Estimates, from a fitted model

Columns: ML-estimated band gap [eV]; ML-estimated linear thermal expansion coefficient [10⁻⁶ K⁻¹]; ML-estimated Debye temperature Θ_D [K]
Na2TeGd2Rh2O10 | 2.04 12 410
Ba₂Sb₂Ge₂O₁₁ | 4.19 7.6 385
EuRb₂Se₅Si | 1.49 21 154
DyNaO₃ | 4.16 16 369
MnB₂Se₂N₂ | 2.19 11 276
Co₂PdTa₄Se₁₁.₉S₀.₁ | 0.38 13 202
CoCs₂RbCl₆ | 2.86 33 152
Ge₀.₁₈TePb₀.₈₂ | 0.29 21 170